Predictions of a model fitted to DFT for known or invented materials:

With ML-DFT-r2SCAN, we obtain for Sc₃FeSn₂ [Pnma] a N(EF) including spin-orbit coupling of 0.521 per eV per atom.